Values estimated by a neural network for possibly hypothetical materials (not calculations):

an ML model of the study of a defect (r2SCAN+rVV10, against HSE06's band edges) run on monoclinic bismuth indium sulfide (BiIn3S4) in Cc, interstitial I (I_i) (remark: further charges may be stable) finished: energy of formation of the defect with the Fermi energy at the gap centre, in the growth limit that favours it = 1.75 eV
ML-r2SCAN with HSE06 band edges run on rhombohedral potassium beryllium antimonide (K4BeSb2) in R-3m, vacant Sb site (Va_Sb), under the most favorable growth conditions for the defect (remark: further charges may be stable) finished: formation energy with the Fermi level at midgap = 1.06 eV
ML-r2SCAN+rVV10 with HSE06 band edges run on triclinic BaB2Te2S6 in P-1, S on the Te site (S_Te), under the most favorable growth conditions for the defect (remark: further charges may be stable) finished: formation energy with the Fermi level at midgap = 0.09 eV
an ML model of the study of a defect (r2SCAN, against HSE06's band edges) run on triclinic scandium niobium oxide (Sc11Nb3O24) in P1, Cl substituting for O (Cl_O) (remark: further charges may be stable) finished: energy of formation of the defect with the Fermi energy at the gap centre, in the growth limit that favours it = 0.87 eV
ML-r2SCAN+rVV10 with HSE06 band edges run on tetragonal Cs-Mg-Bi compound CsMgBi in P4/nmm, Li substituting for Bi (Li_Bi), under the most favorable growth conditions for the defect (remark: further charges may be stable) finished: formation energy with the Fermi level at midgap = 1.50 eV
ML-r2SCAN with HSE06 band edges run on MnScO3 in Cc, Mg on Mn's site, in the growth that favours it most (remark: further charges may be stable) finished: formation energy with the Fermi level at midgap = 0.73 eV
ML-r2SCAN with HSE06 band edges run on monoclinic strontium bismuth tantalum oxide (SrBiTaO5) in C2/c, F substituting for O (F_O), under the most favorable growth conditions for the defect (remark: further charges may be stable) finished: formation energy with the Fermi level at midgap = 0.16 eV
ML-r2SCAN+rVV10 with HSE06 band edges run on tetragonal LiGa2SbTe2 in I-4m2, Sb on the Te site (Sb_Te), under the most favorable growth conditions for the defect (remark: further charges may be stable) finished: formation energy with the Fermi level at midgap = 0.40 eV
ML-r2SCAN+rVV10 with HSE06 band edges run on orthorhombic RbGe3As3 in Pnma, N substituting for As (N_As), under the most favorable growth conditions for the defect (remark: further charges may be stable) finished: formation energy with the Fermi level at midgap = 1.70 eV
ML-r2SCAN with HSE06 band edges run on tetragonal ordered CuIn0.5Al0.5S2 in I-42m, Sn substituting for In (Sn_In), under the most favorable growth conditions for the defect (remark: further charges may be stable) finished: formation energy with the Fermi level at midgap = 0.63 eV
ML-r2SCAN+rVV10 with HSE06 band edges run on rhombohedral SrLaAsSe in R3m, Eu substituting for La (Eu_La), under the most favorable growth conditions for the defect (remark: further charges may be stable) finished: formation energy with the Fermi level at midgap = 0.50 eV
ML-r2SCAN with HSE06 band edges run on monoclinic lanthanum diarsenide in Cc, C substituting for As (C_As), under the most favorable growth conditions for the defect (remark: further charges may be stable) finished: formation energy with the Fermi level at midgap = 3.56 eV
ML-r2SCAN with HSE06 band edges run on monoclinic neodymium copper sulfide (NdCuS2) in P21/c, Zr substituting for Nd (Zr_Nd), under the most favorable growth conditions for the defect (remark: further charges may be stable) finished: formation energy with the Fermi level at midgap = 0.89 eV
ML-r2SCAN+rVV10 with HSE06 band edges run on tetragonal magnesium calcium zinc selenide (MgCaZn2Se4) in I-42m, vacant Se site (Va_Se), under the most favorable growth conditions for the defect (remark: further charges may be stable) finished: formation energy with the Fermi level at midgap = 1.96 eV
ML-r2SCAN+rVV10 with HSE06 band edges run on tetragonal AgCuZnSnTe4 in I-4, Sr substituting for Ag (Sr_Ag), under the most favorable growth conditions for the defect (remark: further charges may be stable) finished: formation energy with the Fermi level at midgap = 1.90 eV
an ML model of the study of a defect (r2SCAN+rVV10, against HSE06's band edges) run on rhombohedral zirconium tin oxide (ZrSnO3) in R-3, Pd substituting for Zr (Pd_Zr) (remark: further charges may be stable) finished: energy of formation of the defect with the Fermi energy at the gap centre, in the growth limit that favours it = 2.30 eV
ML-r2SCAN with HSE06 band edges run on trigonal BaAu2(SO4)4 in P-31m, interstitial Ba (Ba_i), under the most favorable growth conditions for the defect (remark: further charges may be stable) finished: formation energy with the Fermi level at midgap = 2.94 eV
an ML model of the study of a defect (r2SCAN, against HSE06's band edges) run on monoclinic magnesium hafnium niobium oxide (Mg16Hf7NbO32) in C2/m, F substituting for O (F_O) (remark: further charges may be stable) finished: energy of formation of the defect with the Fermi energy at the gap centre, in the growth limit that favours it = 0.63 eV
ML-r2SCAN with HSE06 band edges run on monoclinic Na6TaTi2VSn2Se12 in C2/m, Mo substituting for vanadium (Mo_V), under the most favorable growth conditions for the defect (remark: further charges may be stable) finished: formation energy with the Fermi level at midgap = 0.40 eV
an ML model of the study of a defect (r2SCAN, against HSE06's band edges) run on GdTiTaO6 in P212121, N on O's site (remark: further charges may be stable) finished: energy of formation of the defect with the Fermi energy at the gap centre, in the growth limit that favours it = 1.92 eV
ML-r2SCAN with HSE06 band edges run on tetragonal ordered BeGe0.5Si0.5As2 in I-4, Al substituting for Si (Al_Si), under the most favorable growth conditions for the defect (remark: further charges may be stable) finished: formation energy with the Fermi level at midgap = -0.07 eV
an ML model of the study of a defect (r2SCAN+rVV10, against HSE06's band edges) run on monoclinic calcium iridium iodide (CaIrI5) in P21, Mn substituting for Ca (Mn_Ca) (remark: further charges may be stable) finished: energy of formation of the defect with the Fermi energy at the gap centre, in the growth limit that favours it = -0.01 eV
an ML model of the study of a defect (r2SCAN+rVV10, against HSE06's band edges) run on cubic ordered In0.875Ga0.125P in F-43m, interstitial N (N_i) (remark: further charges may be stable) finished: energy of formation of the defect with the Fermi energy at the gap centre, in the growth limit that favours it = 3.54 eV
an ML model of the study of a defect (r2SCAN, against HSE06's band edges, with one trapped carrier's self-interaction removed) run on monoclinic yttrium scandium oxide (YSc3O6) in P21/m, Tl substituting for Sc (Tl_Sc) (remark: further charges may be stable) finished: energy of formation of the defect with the Fermi energy at the gap centre, in the growth limit that favours it = 1.23 eV